Estimated by a model fitted to DFT

compound	space group	case	theory	remark	depth of the +3/+1 level below the CBM [eV]
polar orthorhombic HfO2	Pca21	K on the Hf sublattice paired with Te occupying one O site at nearest-neighbour distance	ML-estimated HSE06	shallow levels aren't counted	4.63